## amorphous Ni43B21N36
ML-r²SCAN results
remark: a learned potential made the glass; the modulus is about 15% above a fully relaxed glass's
Young's modulus: 129 GPa